Machine-learning estimates for possibly hypothetical materials:

Within ML-r²SCAN, MoGaF5 in I-42m, No. 121 is found to have a formation enthalpy of -2.49 eV atom⁻¹.
Ga2Ca3N4 in P21/c, No. 14 was studied in ML-r²SCAN, where its electronic contribution to the dielectric constant equals 5.67.
non-crystalline Si0.41Zr0.38Al0.21O1.9 was studied in ML-r²SCAN+rVV10 (remark: a learned potential made the glass), where its formation energy equals -3.25 eV atom⁻¹.
Within ML-HSE06 + SOC, InAs/GaAs0.125P0.875 on GaAs(110) (remark: this method failed a lab check) is found to have a conduction band offset of the second layer with respect to the first layer of 0.74 eV.
Within ML-r²SCAN+rVV10, Sn2LiKN2 in Pm, No. 6 is found to have an estimated bandgap energy of 1.43 eV.
Li5CuO4 in C2/m was studied in ML-HSE06, where its estimated bandgap energy equals 2.88 eV.
non-crystalline Te0.51As0.21Si0.18Ge0.1 was studied in ML-r²SCAN+rVV10 (remark: a learned potential made the glass), where its mass density (ρ) equals 4.77 g/cm^3.
I4/mmm TiGa3(101) grown on Ia-3 Sc2O3(100) was studied in ML-r²SCAN+rVV10 (remark: this method failed a lab check), where its interface separation energy equals 1.56 J/m2.
non-crystalline silicon titanium aluminum oxynitride (Ti/(Si+Ti+Al) = 0.11, Al/(Si+Ti+Al) = 0.05, N/(N+O) = 0.24) was studied in ML-HSE06 (remark: a learned potential made the glass), where its estimated energy gap including band tails equals 3.31 eV.
Within ML-r²SCAN, a neutral Vac_O center in MnLi3O4 in Pmn21, No. 31 (O-rich regime) is found to have a defect formation energy of 3.30 eV.
The (112) surface of RhAu2Zn8 in C2/m was studied in ML-r²SCAN, where its specific surface energy equals 0.98 J/m2.
Within ML-r²SCAN, the (100) surface plane of Hg5Sb2O2 in Ima2, No. 46 is found to have a VBM depth below vacuum of 4.77 eV.